Machine-learning estimates, not calculations

formula; space group; case; functional; remark; result
wurtzite AlN; P63mc; Lu on Al's site next to Sc on Al's site; ML-estimated DFT-HSE06; shallow levels aren't counted; trap level Et − Ev (+/0) 0.09 eV
zinc-blende Si₀.₅Ge₀.₅; -; phosphorus incorporated on the germanium sublattice next to gold incorporated on the silicon sublattice, ordered alloy; ML-DFT-HSE06; -; pair binding energy (> 0 is attractive) for neutral pair from neutral constituents 1.58 eV
argutite (GeO₂); -; zirconium incorporated on the germanium sublattice next to nitrogen incorporated on the oxygen sublattice; ML-predicted DFT-HSE06; shallow levels aren't counted; trap level Et − Ev (0/−) 2.18 eV
Ge-I; -; substitutional antimony next to substitutional carbon; surrogate DFT-HSE06; shallow levels aren't counted; trap level Et − Ev (+/0) 0.64 eV
zinc-blende ZnSe; -; nitrogen incorporated on the selenium sublattice next to calcium incorporated on the zinc sublattice; surrogate DFT-HSE06; -; pair binding energy (> 0 is attractive) for EF = Ev + Eg/2 0.43 eV
cubic Y2O3; Ia-3; As on O's site next to interstitial Li; surrogate DFT-HSE06; -; pair binding energy (> 0 is attractive) for As_O (q = -1) + Liᵢ (q = -1) -> (As_O–Liᵢ) (q = -2) 0.31 eV
zinc-blende GaAs; F-43m; Y on Ga's site next to interstitial Ni; estimated DFT-HSE06; -; pair binding energy (> 0 is attractive) for n-type limit, EF = Ec 0.16 eV
zinc-blende CdTe; #216; potassium interstitial defect next to arsenic incorporated on the cadmium sublattice; surrogate DFT-HSE06; -; pair binding energy (> 0 is attractive) for EF = Ev + Eg/2 -0.02 eV
ordered Hf₀.₅Zr₀.₅O₂; #7; Alᵢ migration, ordered ferroelectric, charge state +1; estimated DFT-r2SCAN; -; migration barrier 2.08 eV
WSe₂; #194; Sᵢ migration, bulk 2H, charge state -2; ML-DFT-r2SCAN; -; migration barrier 1.27 eV
SnO; #129; Pdᵢ migration, tetragonal, charge state +2; ML-predicted DFT-r2SCAN; -; migration barrier 0.93 eV
wurtzite BeO; P63mc; Na on Be's site next to interstitial Cu; ML-estimated DFT-HSE06; shallow levels aren't counted; trap level Et − Ev (2+/+) 0.75 eV